crystal, symmetry, method, remark, result
amorphous Si64Sb36 oxynitride with 12% N, -, ML-r2SCAN, a learned potential made the glass, predicted electronic gap counting tail states 2.84 eV
AuC2Dy3Ta2, "P-3, trigonal", ML-r2SCAN, -, ħω_p 2.51 eV
HfMnSe, "F-43m, cubic", ML-r2SCAN+rVV10, -, formation energy per atom -0.47 eV atom⁻¹
Ca15Co3Ir5O30Ru2, "P21/c, monoclinic", ML-r2SCAN+U, -, hole effective mass mp* 5.4 mₑ